Compound  Symmetry  Theory  Result
triclinic PuIr₃C₄O₁₆  No. 2  ML-r2SCAN shifted to the HSE06 gap  refractive index at 589 nm 2.10
YPtIn5  P4/mmm  ML-r2SCAN  interband ε2 (3 eV) 14.2
orthorhombic SrB₅O₇F₃  No. 36  ML-r2SCAN  largest longitudinal d 5.5 pC/N
Ba2V2O7  P-1  ML-r2SCAN  vibrational free energy (298 K) 29 meV/atom